Approximate values from a learned model for known or invented materials (not first-principles results)

| Crystal | Method | Remark | Hole barrier from the first layer into the second [eV] |
|---|---|---|---|
| Ge0.96875Si0.03125/Sn0.125Ge0.875 heterojunction, coherently strained to (110)-oriented Si | ML-HSE06 + spin-orbit coupling | this method failed a lab check | -0.30 |